ML estimates for known or invented materials:

ML-r²SCAN gives a neutral silicon vacancy in beta1-trinickel silicide (Si-rich) a defect formation energy without geometry optimisation of 3.52 eV.
ML-r²SCAN predicts that a neutral copper vacancy in Cu$_3$Fe (Pm$\bar{3}$m) (Cu-rich) has a defect formation energy without geometry optimisation of 1.17 eV.